formula	symmetry	case	theory	remark	result
Pt(111) (Fm-3m) on top of Ge3N4(10-10) (P31c)	-	-	ML-r2SCAN+rVV10 with HSE06 band edges	this method failed a lab check	Schottky barrier Φn 2.30 eV
magnesium aluminum titanium sulfide (MgAl2Ti3S10)	P-1	(0 0 1) surface	ML-r2SCAN meta-GGA	-	surface energy 0.20 J m-2
Mg-Ag-Au compound MgAg4Au5	P4/mmm	-	ML-r2SCAN meta-GGA	-	ħω_p 7.79 eV
BaSi2	I41/amd	(001) surface	ML-r2SCAN meta-GGA	-	work function Φ 3.04 eV
InGaP2	R3m	N on P's site, in the growth that favours it most	ML-r2SCAN with HSE06 band edges	further charges may be stable	E_form (EF at midgap) 1.21 eV
praseodymium rhodium tungsten carbide (PrRhW6C6)	Cmce	-	ML-r2SCAN meta-GGA	4f levels left out	estimated bandgap 0.00 eV
Dy5Au2Sb	I4/mcm	-	ML-r2SCAN meta-GGA	-	ħω_p 2.19 eV
La4Se5Os2	P2/m	-	ML-r2SCAN meta-GGA	-	shear modulus of elasticity 30.6 GPa
Bi2CdO4	P-1	-	ML-HSE06 hybrid DFT	-	estimated bandgap 3.44 eV
Ca4Ga2Cu8B8Au3	Amm2	-	ML-r2SCAN meta-GGA	-	ħω_p 3.49 eV
palladium tin oxide (Pd3SnO8)	Pm	substitutional As impurity at the O site	ML-HSE06 hybrid DFT	further charges may be stable	ε(0/-) − Ev 1.67 eV
ScAl3 on Si(111)	-	-	ML-r2SCAN with HSE06 band edges	this method failed a lab check	Schottky barrier Φn 0.36 eV
La2Li2SiGe	P-62m	-	ML-r2SCAN meta-GGA	without LO-TO splitting	maximum zone-center phonon frequency (no LO-TO splitting) 374 1/cm
bismuth iridium oxide (Bi2IrO7)	Pc	(0 0 1) surface	ML-r2SCAN meta-GGA	-	surface energy 0.54 J m-2
MnSrB2O5	P-62m	-	ML-r2SCAN+U+rVV10	-	shear modulus of elasticity 40.6 GPa
amorphous GeSbTeSe (atomic ratio Ge:Sb:Te:Se = 17:48:8:27)	-	-	ML-r2SCAN with HSE06's shift	a learned potential made the glass; this method failed a lab check	estimated band gap energy by the Tauc method 0.39 eV
β-AlIn0.25Ga0.75O3/β-Al0.75In0.5Ga0.75O3 heterostructure grown on β-Ga2O3(001)	-	-	an ML model of a dielectric-dependent hybrid + spin-orbit coupling	this method failed a lab check	ΔEc (β-Al0.75In0.5Ga0.75O3 relative to β-AlIn0.25Ga0.75O3) -0.48 eV
PtN2C2	C2/m	N vacancy	ML-r2SCAN+rVV10 with HSE06 band edges	further charges may be stable	ε(+/0) − Ev 0.55 eV
Dy-Tl compound Dy3Tl5	Cmcm	(1 3 1) surface	ML-r2SCAN meta-GGA	-	work function Φ 3.78 eV
Sc4Ge glass	-	-	ML-r2SCAN meta-GGA	a learned potential made the glass; the modulus is about 15% above a fully relaxed glass's	elastic modulus (E) 69 GPa
La-Pd compound LaPd	Cmcm	interstitial Pd (Pd_i) diffusion, path: the easiest	ML-r2SCAN on a learned potential's paths	-	migration energy barrier 0.44 eV
FeMgPH (1 0 2)	P4/nmm	-	ML-r2SCAN meta-GGA	-	surface energy 0.89 J m-2
Ac3Sr6SbP6	Fddd	at 300 K	ML-r2SCAN+rVV10	-	phonon thermal conductivity of the isotopically pure crystal 2.07 W/(m·K)
potassium bismuth bromide (K3BiBr6)	P2_1/c	-	ML-r2SCAN+rVV10	-	estimated bandgap 3.94 eV